Approximate values: calculated results with some random noise added.

The segregation energy per defect for the F-segregated Σ13(134) rhodium grain boundary (interstitial position 2), according to approximate r²SCAN, is -2.46 eV.
In approximate r²SCAN, the segregation energy per defect associated with a Σ9(114) grain boundary in Cu with O in hole 1 is -0.9 eV.
The predicted segregation energy per defect for a Σ19(116) boundary in tungsten with chlorine replacing the host atom at the spacious site, using approximate r²SCAN (Ansatz, on a learned potential's structure, mesh ang: 24, spin orbit: True), is -3.4 eV.
Entry for a (10-11) grain boundary in Ru with S for its tight atom: approximate r²SCAN (VASP, on a learned potential's structure, coarse mesh) segregation energy per defect = -1.01 eV.
We report the approximate HSE06 (Ansatz, on a learned potential's structure, mesh ang: 20) segregation energy per defect for a Σ19(331) grain boundary in Rh with S in hole 1 as about -1.62 eV.
The segregation energy per defect for a Σ5(310) grain boundary in Mo with N at interstitial site 1, O at interstitial site 2 and C substituted at the tight site, according to approximate r²SCAN (Ansatz, on a learned potential's structure, mesh ang: 32), is about -1.5 eV.
Checked the approximate r²SCAN (VASP, on a learned potential's structure, mesh ang: 32) segregation energy per defect for the Cu Σ5(310) GB with S_i (site 1) + O_i (site 2) and got about -1.45 eV.
